# ML estimates for materials that may not exist (not calculations)

Q: What does ML-r2SCAN give for Hf2V2GeSO14 (P-1)?
A: The hole effective mass is 10.8 m0.

Q: What does ML-r2SCAN give for RhBaSbO6 (#149)?
A: The hole effective mass is 4.3 m0.

Q: What does ML-r2SCAN give for PaCrPdO6 (#163)?
A: The hole effective mass is 5.5 m0.

Q: What does ML-r²SCAN+rVV10 give for PbAlNp2Cs4S8 (#10)?
A: The hole effective mass is 2.01 m0.

Q: What does ML-r2SCAN give for WTe3O12 (#148)?
A: The hole effective mass is 4.3 m0.

Task: estimate the ML-r²SCAN+rVV10 result for Ca3Mn2C5N10 (#2).
Answer: hole effective mass 4.1 m0

Task: estimate the ML-r²SCAN+rVV10, averaged at 300 K result for Ti2Gd2Se2S2O3 (#157).
Answer: direction-averaged hole mass 0.67 m0

Q: What does ML-r2SCAN give for Cd2AsO3(PO4) (Cm)?
A: The hole effective mass is 2.59 m0.